ML-r2SCAN + spin-orbit coupling predicts that K2BeIBrF2 (space group Cmc2_1) has a VB spin splitting of 1.6 meV.

ML-r2SCAN + spin-orbit coupling gives AlCr3VSe8 (space group Cm) a VB spin splitting of 5.5 meV.